Predictions of a model fitted to DFT.

monoclinic ErYO$_{6}$Se in C2/c, monoclinic, (130) facet; ML-r²SCAN (remark: 4f levels left out); VBM depth below vacuum: 7.0 eV
Nb$_{3}$In/InAlP$_{2}$(001) interface; ML-r²SCAN; specific interfacial energy: 0.0 J m-2
AuIn$_{2}$(111)–1L WSi$_{2}$N$_{4}$ interface; ML-r2SCAN+rVV10; work of separation without relaxation: 0.3 J m-2
Pm-3m Ba3SnO(100) on Fddd TiGe2(001), fit 3; ML-r2SCAN+rVV10 (remark: this method failed a lab check); work of separation per unit area: 1.6 J m-2